Surrogate-model predictions for materials that may not exist

Interstitial sulfur in monoclinic SnSi₂S₆ (C2/c) was studied in ML-HSE (remark: further charges may be stable), where its transition level ε(+/0) measured from the VBM equals 0.6 eV.
The (10-17) surface of Co5Al3Ge2 (R-3m) was studied in ML-r²SCAN, where its vacuum work function equals 4.6 eV.
Within ML-r²SCAN, rhombohedral BaMg₆V₄O₁₇ (R-3m) is found to have an ε(0) of 11.
Aluminum replacing zirconium in monoclinic ZrGe₂O₆ (C2/c) was studied in ML-DD-RSH-CAM (remark: further charges may be stable), where its transition level ε(0/−) measured from the VBM equals 3.0 eV.
amorphous Ag57W22Ti21 oxide was studied in ML-r2SCAN+rVV10 (remark: a learned potential made the glass), where its formation energy per atom (E_form) equals -1.9 eV/atom.
a tetragonal Y₃MgAl₂(100) slab (P4/mmm) was studied in ML-r²SCAN, where its vacuum work function equals 3.5 eV.
trigonal KGaGeO₄ (P31c) was studied in ML-r²SCAN, where its effective hole mass equals 5 m_0.
Within ML-r2SCAN+rVV10, amorphous In66Hf19W15 oxide (remark: a learned potential made the glass) is found to have a formation energy per atom (E_form) of -2.3 eV/atom.
a monoclinic LaTb₃Se₆(30-1) slab (P2₁/m) (from the bulk band edges) was studied in ML-r²SCAN (remark: 4f levels left out), where its E_vac − E_VBM equals 6.0 eV.
Within ML-r2SCAN+rVV10, BaLu2Se4 (Pnma) is found to have a CBM effective mass of 0.4 m_0.
Within ML-r²SCAN, a-Hf₁₃.₃Zr₉.₆Nb₅.₆Y₄.₆O₆₆.₈ (remark: a learned potential made the glass) is found to have an ε(0) of 21.
amorphous Si91C6N3 at 2.272 g/cm³ was studied in ML-r²SCAN (remark: a learned potential made the glass), where its ε(0) equals 17.
Within ML-DD-RSH-CAM, the sulfur vacancy in monoclinic RbLi₃S₂ (C2/m) (remark: further charges may be stable) is found to have a transition level ε(+/0) measured from the VBM of 3.6 eV.
Ni2Ga3 on GaP(001) was studied in ML-r²SCAN, where its interfacial energy equals 1.2 J/m2.
Within ML-r²SCAN, a hexagonal HfMoC₂(10-13) slab (P6₃/mmc) is found to have an E_surf of 2.8 J/m2.
Within ML-r²SCAN, orthorhombic Hf₂AgAu (Pmma) is found to have a plasma frequency ωp of 4.0 eV.